crystal; space group; case; method; remark; result
orthorhombic LiMnUSe4; Imma, #74; -; ML-r2SCAN+rVV10; -; wavelength (dip in reflectance) 588 nm
monoclinic Ta2PdS7; C2/m, #12; -; ML-r2SCAN+rVV10; -; states at Fermi level with spin-orbit coupling 0.072 per eV per atom
trigonal ScPb2OTe2; P-3m1, #164; -; ML-r²SCAN; -; absorption of a small sphere in water (700 to 1350 nm) 3.46 μm²/μm³
orthorhombic Sr(RhO3)Cl; Pnma, #62; -; ML-HSE; -; birefringence 0.364
hexagonal Al3In5P8; P6_3mc, #186; -; ML-r2SCAN+rVV10; -; minimum lattice thermal conductivity 0.810 W/(m K)
monoclinic C6H4ClIO; P2_1/c, #14; -; ML-r²SCAN; -; isochoric specific heat at 298 K 0.582 J/(g K)
rhombohedral cadmium phosphorus triselenide; R-3, #148; -; ML-r2SCAN+rVV10; -; mean phonon frequency 175 cm-1
hexagonal Al6GeWSe8; P6_3mc, #186; -; ML-r²SCAN; -; mean phonon frequency 207 cm-1
trigonal ZnPtTeO6; P-31c, #163; -; ML-r²SCAN; -; zero point energy 73.8 meV/atom
Sc2BiAs; P3; -; ML-r2SCAN+rVV10; -; interband ε2 (1 eV) 14.7
ScRuIr5SnB; Imm2; -; ML-r²SCAN; -; lowest plasmon 18.7 eV
Sr2Pt6BSb; P3m1; -; ML-r²SCAN; -; estimated band gap with spin-orbit coupling 0.00 eV
Li2BiSbSe4; P2/m; -; ML-r2SCAN+rVV10; -; estimated band gap with spin-orbit coupling 0.59 eV
hexagonal BABF; P-62c, #190; -; ML-r²SCAN; -; electron mass (in the ab plane) 0.47 m_e
tetragonal Sr7Mg2Zn2Ag3Pt; I4/mmm, #139; -; ML-r²SCAN; -; mean interband ε2 from 800 to 2500 nm 30.4
orthorhombic Al3Zn6SiSnPb3; Immm, #71; -; ML-r²SCAN; -; cohesive energy with spin-orbit coupling 2.23 eV/atom
amorphous Ga-doped ZnO (13 cation % Ga); -; -; ML-r2SCAN+rVV10; a learned potential made the glass; mean bond length 1.966 Å
tetragonal MgGe2Ga9; P4/mmm, #123; -; ML-r²SCAN; -; plasmonic quality −ε1/ε2 at 633 nm 2.10
trigonal Sr6PtNi2O12Br2; P-3m1, #164; at 300 K; ML-r²SCAN; -; frequency below which heat is carried (50%) 53.8 cm-1
orthorhombic Ba3Sb2O7; Cmmm, #65; -; ML-r2SCAN+rVV10; -; states at the Fermi level 0.088 per eV per atom
monoclinic C2H10Cl2N4OS2; P2/c, #13; -; ML-r2SCAN+rVV10; -; volume 11.4 Å³ per atom
InSb0.5P0.5/In0.75Al0.25Sb interface, coherently strained to (001)-oriented In0.125Al0.875As; -; -; ML-HSE06 with spin–orbit coupling; -; estimated first layer's gap 0.465 eV
Sc3Ti3Nb2N4O4; Cmcm; -; ML-r²SCAN; -; interband ε2 (5 eV) 5.62
Cs2K2OCl2; I4/mmm; -; ML-r2SCAN+rVV10; -; hole mass (in the ab plane) 1.26 m_e
GdMg2MnH8; I-4m2; -; ML-r²SCAN; -; hole mass (in the ab plane) 2.58 m_e
NaScW2O8; P2/c; -; ML-r²SCAN; -; hole mass (along c) 4.0 m_e
TiNi6In; P4/mmm; -; ML-r²SCAN; -; width of hyperbolic range 0.000 eV
Fm-3m Rh(111) on Fm-3m GeTe(110); -; -; ML-r2SCAN+rVV10 with HSE06 band edges; this method failed a lab check; hole barrier -0.05 eV
Al5As2PS3; Pmm2; -; ML-HSE; -; birefringence 0.032
monoclinic Ge3S2Se2; C2/m, #12; -; ML-r²SCAN; -; elastic constant (C12) 21 GPa
hexagonal Y3BeAl3TiSi; P-6, #174; -; ML-r²SCAN; -; highest plasma frequency 2.73 eV
tetragonal LaBiSSe2; P4/nmm, #129; -; ML-r2SCAN+rVV10; -; density 6.30 g/cm³